junction between In<sub>0.25</sub>Al<sub>0.75</sub>As<sub>0.3125</sub>Sb<sub>0.6875</sub> and In<sub>0.6875</sub>Ga<sub>0.3125</sub>As (substrate: InP(110))
functional: ML-HSE06 + SOC
remark: this method failed a lab check
band offset CBM(In<sub>0.6875</sub>Ga<sub>0.3125</sub>As) − CBM(In<sub>0.25</sub>Al<sub>0.75</sub>As<sub>0.3125</sub>Sb<sub>0.6875</sub>): -0.86 eV

Sn<sub>11</sub>MoTe<sub>8</sub>Se<sub>4</sub> [Cm, monoclinic]
functional: ML-hybrid DFT (HSE06)
estimated E<sub>g</sub>: 0.00 eV